formula  symmetry  functional  static dielectric constant
ordered Ca0.5Sr0.5O  R-3m  ML-r²SCANh  15.8
Y2Ti3Bi4O15  Cmc21  ML-r²SCAN and HSE06  58.3
BeK2Se4Sn  I-42m  ML-r²SCAN and r²SCAN+rVV10  8.3
Hf3Mg3V2Ni3O17  C2  ML-r²SCAN, with HSE06's ε∞  14.1
BeMoN2  Pna21  ML-r2SCAN  17.8
Cr2O5Ti  P-1  ML-r²SCAN+U and HSE06  14.3
GaO5SrV  C2/c  ML-r2SCAN  24.1
RaSrAs2P2O12  P212121  ML-r2SCAN  8.3
BaCuO6Se2  C2/c  ML-r²SCAN and HSE06  7.7
Cd2P2Sr  P-3m1  ML-r2SCAN  18.2
Al17In3Cu8Ag10Te6S32  I-4  ML-r2SCAN  9.4
S5SrV2  Pmmn  ML-r²SCAN+U and HSE06  10.6
Cu3MgMn4O12  Im-3  ML-r²SCAN+U and HSE06  27.6
Al4CaO8Pb  P21  ML-PBEsol+U  11.9
KO6SbTe  P21  ML-r2SCAN  7.6
F4OSrW  Pbcm  ML-r²SCAN+U and HSE06  9.0
Sc2VSb3As4O17  I-4m2  ML-r2SCAN  14.4
potassium hexatitanate  C2/m  ML-r2SCAN  32.6
AgBiMo2O8  C2/m  ML-r2SCAN  32.2
Eu2YTa2SbO12  C2/c  ML-HSEsol  19.2
Ni6NbMo2SbO17  R3  ML-r²SCAN+U and PBEsol+U  12.8
Gd3Y13O24  C2  ML-HSE06  12.9
InPSZn  R3m  ML-r2SCAN  11.1
Li2Sr2Sn2Ge2Te4Se3  R-3m  ML-r²SCAN+rVV10  85